Task: estimate the ML-DFT-HSE06 result for CuSe4S2Br2 (P-1).
Answer: predicted energy band gap 1.29 eV

Q: What does ML-DFT-r2SCAN give for an ErPt$_3$/CdZnTe$_2$(001) Schottky contact?
A: The areal energy density of the interface is 0.53 J m⁻².

Q: What does ML-HSE06 + spin-orbit coupling give for the GaAs$_{0.25}$Sb$_{0.75}$/In$_{0.3125}$Al$_{0.6875}$P heterojunction, pseudomorphic on InAs$_{0.6875}$P$_{0.3125}$(001) (remark: this method failed a lab check)?
A: The conduction band lineup (second layer measured from the first layer) is -0.04 eV.

Task: estimate the ML-r2SCAN+rVV10 result for C18H18Bi2Cl6S4 (P-1).
Answer: electron effective mass m* 2.47 m_e

Task: estimate the ML-DFT-r2SCAN result for ScZrN$_2$ (No. 65).
Answer: G 176 GPa

Task: estimate the ML-r2SCAN with HSE06's shift result for amorphous Al-Si-Hf-O-N (cation ratio Al:Si:Hf = 53:33:14, N/(N+O) = 0.6) (remark: a learned potential made the glass; this method failed a lab check).
Answer: predicted Tauc optical gap 4.13 eV

Q: What does ML-r2SCAN+rVV10 give for Zn(0001) on Si-ended CoSi(111) (FeSi structure) (remark: this method failed a lab check)?
A: The interfacial work of separation is 2.10 J m⁻².

Task: estimate the ML-DFT-r2SCAN result for a neutral Se-site vacancy in Mg$_2$Bi$_2$Se$_5$ (No. 164) (Se-rich).
Answer: E$_f$ 1.97 eV

Q: What does ML-DFT-r2SCAN give for RaZnOTe (No. 186)?
A: The G is 21.7 GPa.

Task: estimate the ML-r2SCAN+rVV10 with HSE06 band edges result for single-layer SnO contacted by RuAl(110) (remark: this method failed a lab check).
Answer: n-type Schottky barrier height 1.87 eV

Q: What does ML-DFT-r2SCAN give for the Lu$_2$PdO$_4$(210) surface (No. 227)?
A: The ionization energy is 4.41 eV.

Task: estimate the ML-DFT-r2SCAN result for amorphous SiLaTiO$_x$ (Si:La:Ti = 50:30:20) (remark: a learned potential made the glass).
Answer: formation energy -3.22 eV/atom

Q: What does ML-r2SCAN with HSE06's shift give for amorphous AlYHfO$_x$ (Al:Y:Hf = 66:23:11) (remark: a learned potential made the glass; this method failed a lab check)?
A: The predicted Tauc optical gap is 5.87 eV.

Q: What does ML-r2SCAN with HSE06 band edges give for a Si antisite on the Te site in RbSiTe$_2$ (No. 121) (in the growth that favours it most) (remark: further charges may be stable)?
A: The midgap formation energy is 1.92 eV.

Task: estimate the ML-r2SCAN+rVV10 result for the Na$_2$O(01$\bar{1}$2) surface (No. 164).
Answer: surface formation energy 0.49 J m⁻²

Task: estimate the ML-DFT-r2SCAN result for the (20-1) surface of Ga4FeCo2Se8S2 (C2) (from the bulk band edges).
Answer: ionization energy 5.62 eV

Task: estimate the ML-DD-RSH-CAM result for substitutional vanadium on the U site in Rb$_2$UO$_4$ (No. 139) (remark: further charges may be stable).
Answer: (−/0) level relative to the valence band maximum 2.93 eV

Task: estimate the ML-DFT-r2SCAN result for MgTi2Zn3O8 (Pbcn) (remark: without LO-TO splitting).
Answer: highest-frequency Γ mode without LO–TO splitting 762 cm-1

Task: estimate the ML-DFT-r2SCAN result for the Mg$_2$TmOsO$_6$(001) surface (No. 12) (remark: 4f levels left out).
Answer: ionization energy 3.89 eV

Task: estimate the ML-r2SCAN+rVV10 result for amorphous Si76Te13Nb11 oxide (remark: a learned potential made the glass).
Answer: density 2.90 g/cm^3

Q: What does ML-DFT-r2SCAN give for As/S site exchange in Na$_3$AsS$_4$ (No. 31) (charge: 0)?
A: The E$_f$ (close antisite pair) is 3.20 eV.

Task: estimate the ML-r2SCAN with HSE06 band edges result for a TiCr$_2$/ZnTe(110) Schottky contact (remark: this method failed a lab check).
Answer: n-type Schottky barrier height 0.83 eV

Q: What does ML-r2SCAN+rVV10 with HSE06 band edges give for orthorhombic Cs$_2$Se$_3$(010)/hexagonal WSe$_2$(0001)?
A: The valence band lineup (film measured from the substrate) is 0.58 eV.

Q: What does ML-r2SCAN+U give for ScCrF$_6$ (No. 148) (remark: without LO-TO splitting)?
A: The highest-frequency Γ mode without LO–TO splitting is 634 cm-1.

Q: What does ML-DFT-r2SCAN give for C$_{14}$H$_{13}$N$_3$ (No. 1)?
A: The static ε$_r$ is 3.80.

Task: estimate the ML-r2SCAN+U result for the Mn$_2$Ti$_3$SnO$_{12}$(111) surface (No. 12).
Answer: ionization energy 7.24 eV

Task: estimate the ML-DFT-r2SCAN result for the Co$_5$Pt(10$\bar{1}$0) surface (No. 155).
Answer: E$_{ads}$(H) from r2SCAN -0.60 eV

Task: estimate the ML-DFT-r2SCAN result for NiAuSe$_2$ (No. 166).
Answer: room-temperature resistivity 38.9 μΩ cm

Q: What does ML-r2SCAN+rVV10 give for amorphous Ge–Sb–Te (15 at.% Ge, 19 at.% Sb and 66 at.% Te) (remark: a learned potential made the glass)?
A: The density is 5.69 g/cm^3.

Task: estimate the ML-r2SCAN+rVV10 result for the CaAl$_4$Si$_2$O$_{11}$(201) surface (No. 9).
Answer: surface formation energy 1.66 J m⁻²

Q: What does ML-DFT-r2SCAN give for the ZrNiCd(010) surface (No. 63)?
A: The electron work function is 4.02 eV.

Task: estimate the ML-DFT-r2SCAN result for Sc4Ti2O (I4/mmm) (remark: without LO-TO splitting).
Answer: highest-frequency Γ mode without LO–TO splitting 395 cm-1